Machine-learning estimates, not calculations

Formula, Space group, Case, Method, Result
4H-SiC, -, nearest-neighbor pair of a K atom at an interstitial site and Be on the Si site, estimated HSE06, binding energy (positive if they attract) (Be_Si(-2) + K_i(+1) → Be_Si–K_i(-1)) 1.7 eV
monoclinic HfO2, P21/c, Li_Hf-W_Hf complex, ML-predicted HSE06, "complex binding energy, Li_Hf(-3) + W_Hf(+2) → Li_Hf–W_Hf(-1) 1.81 eV"